Approximate values from a learned model for possibly hypothetical materials (not calculations)

ML-r2SCAN and r2SCAN+rVV10 predicts that LiBaSrBiSe in No. 186 has a high-frequency relative permittivity of 7.28.